Machine-learning estimates, not calculations

[surrogate HSE06] monoclinic HfO2, Y replacing a Hf atom next to an O interstitial: binding energy for E_F pinned at the conduction band's bottom = -0.07 eV